Estimates, from a fitted model

For each compound: ML-estimated band-gap energy [electron volts]; ML-estimated characteristic Debye temperature [K]; ML-estimated bulk modulus [GPa]; ML-estimated tensile modulus [GPa]
F5NCl2, 4.05, 163, 7.4, 10.4
Na2Gd6SnP2S15, 2.53, 267, 59, 69
Ba2AlVO6 (barium aluminum vanadium oxide), 2.83, 441, 112, 163
Na2Sr2Al2P0.25As0.75O4F9, 6.63, 429, 68, 88
Sr2DyMoO6 (strontium dysprosium molybdenum oxide) (space group P21/c), 0.97, 437, 139, 165
MnSnSe3 (manganese tin selenide), 1.14, 189, 36.6, 45.5
Ag6PTe5Cl, 1.14, 132, 35.7, 26.8
Ca2BeAs2 (calcium beryllium arsenide), 1.49, 353, 55, 87
Al0.832In0.168As0.134Sb0.866, 1.46, 277, 56, 72
Cu0.3Li0.7GaO2, 3.05, 526, 128, 146
AgCl6Cs2Nd, 4.74, 168, 25.9, 27.2
Ce0.0015Ho0.9985FeO3, 2.10, 482, 186, 226
Yb3Y3V4O19 (ytterbium yttrium vanadium oxide), 3.56, 442, 130, 150
TeO, 2.18, 221, 33.5, 58
KGdSe2 (potassium gadolinium selenide), 3.10, 226, 38.0, 56
Ba0.89Ir4P9.6Si2.4, 0.61, 395, 157, 210
SrLiBSe3, 2.87, 221, 32.1, 41.3
Cs3Sb2I0.6Br8.4, 2.41, 128, 13.4, 18.4
Hg0.99Ni0.01SO4, 4.05, 254, 68, 57
NaGaS2 (sodium gallium sulfide), 3.55, 265, 36.0, 39.3
K3MnCl5 (potassium manganese chloride), 5.22, 230, 19.8, 25.6
Bi1.2La2.8Ti3O12 (bismuth lanthanum titanium oxide), 3.38, 414, 133, 168
CCa2H (space group R-3m), 1.54, 426, 51, 70
Rb2Si2Hg3S8, 2.85, 172, 23.6, 32.4